Task: estimate the ML-r2SCAN+rVV10 result for a two-layer TaNiS₂ slab (remark: this method failed a lab check).
Answer: work of separation 0.38 J/m²

Task: estimate the ML-r²SCAN result for CaZn₃Ga₃CuW₈ (-211) (space group P-1).
Answer: work function 4.2 eV

Task: estimate the ML-r2SCAN+U result for the (2-1-11) surface of Li6O2(O2) (space group P3112) (from the bulk band edges).
Answer: ionization potential 4.1 eV

Task: estimate the ML-r2SCAN+U and HSE06 result for MgNiCuF₆ (space group P-31c).
Answer: electronic permittivity 2.3

Task: estimate the ML-GGA-PBEsol result for Cs₃Ag₇ (space group Cmmm).
Answer: resistivity at 300 K 35 μΩ cm

Q: What does ML-RPBE give for Hf₇TaRe₄Ag₄ (201) (space group P4/mmm)?
A: The adsorption energy of CO by RPBE is -2.4 eV.

Task: estimate the ML-r2SCAN with HSE06 band edges result for O-terminated diamond (110) contacted by PtSi (remark: this method failed a lab check).
Answer: electron barrier 3.3 eV

Q: What does ML-r2SCAN+rVV10 with HSE06 band edges give for Ibam SiSe₂ (010) on P4/nmm SnO (001)?
A: The valence offset (film less substrate) is -1.9 eV.

Q: What does ML-r2SCAN+rVV10 with HSE06 band edges give for Pna21 MgSiN2(010) on Pnnm RuSb2(110)?
A: The valence offset (film less substrate) is -1.9 eV.

Q: What does ML-r2SCAN+rVV10 give for CuZnSn₂As₄ (110) (space group I-4)?
A: The surface energy is 0.8 J/m².

Task: estimate the ML-r2SCAN+rVV10 result for the (010) surface of K3VMo2Se10 (space group Pnma).
Answer: ionization potential 4.8 eV

Task: estimate the ML-r²SCAN result for CuZn₂MnSe₄ (space group I-42m).
Answer: plasma frequency 2.4 eV

Q: What does ML-r²SCAN give for La₂ZrSn (space group P4/mmm)?
A: The bulk modulus is 54 GPa.

Q: What does an ML model of the study of adsorption in HSE06 (starting from r2SCAN's structures) give for the (001) surface of Ba(O2)4 (space group I41/a)?
A: The adsorption energy of H by HSE06 is -1.0 eV.

Task: estimate the ML-r2SCAN+rVV10 result for CuPd(110) on TaB(101) (CrB structure) (remark: this method failed a lab check).
Answer: work of separation 3.9 J/m²

Task: estimate the ML-r²SCAN result for Ba6Sc2As3P3 (space group Cc).
Answer: hole mass 2.3 m_e